Machine-learning estimates, not calculations

Formula; Functional; Remark; Work of separation [J/m²]
Fm-3m TbN (100) with a F-43m ZnSe (100) overlayer; ML-r²SCAN+rVV10; -; 1.04
OsB2 (210) (ruthenium diboride type)/Mg (0001) interface; ML-r²SCAN+rVV10; this method has passed no lab check, and failed one on pairs that react; 2.43
Fm-3m HfO2 (111) with an Im-3m Ta (110) overlayer; ML-r²SCAN+rVV10; this method failed a lab check: work of separation; 1.91
P-4m2 AlInAs2 (100) [zincblende (110)] with a Cmc2_1 Sr2Nb2O7 (010) overlayer; ML-r²SCAN+rVV10; -; 1.21
P2_1/c La2SiO5 (100) with a Pnma SrIn2O4 (001) overlayer; ML-r²SCAN+rVV10; -; 1.27
C2/c Ba2ZnO3 (001) with a Fdd2 Y3Ge5 (011) overlayer; ML-r²SCAN+rVV10; this method failed a lab check: work of separation; 1.61
P6_3/mmc VP (10-10) with a Fm-3m Au (110) overlayer; ML-r²SCAN+rVV10; -; 2.08
ZrO2 (101) (tetragonal zirconia structure)/Zr (0001) interface; ML-r²SCAN+rVV10; this method failed a lab check: a work of adhesion's change between two substrates; 2.23
P-3m1 Ba5Ta4O15 (0001) with a Fm-3m Cu (111) overlayer; ML-r²SCAN+rVV10; this method failed a lab check: work of separation; 0.47
Pmn2_1 Cu2CdSiS4 (110) with a Cmcm CaAg (010) overlayer; ML-r²SCAN+rVV10; this method failed a lab check: work of separation; 1.18
Fm-3m Au(100) on P42/mnm Ti2N(111); ML-r²SCAN+rVV10; -; 3.79
Pm-3m SrHg (111) with a P6_3/mmc Co (0001) overlayer; ML-r²SCAN+rVV10; -; 2.13
P4_2/nmc HfO2 (101) with a Fm-3m Co (100) overlayer; ML-r²SCAN+rVV10; this method failed a lab check: work of separation; 1.49
Pnma Nb2C (201) with a C2/m CoGe (110) overlayer; ML-r²SCAN+rVV10; -; 4.24
Cmcm CrB(010) on P63/mmc Ti(10-10); ML-r²SCAN+rVV10; -; 5.65
Cmcm NiB (010) with a Pm-3m ScPd3 (100) overlayer; ML-r²SCAN+rVV10; -; 3.33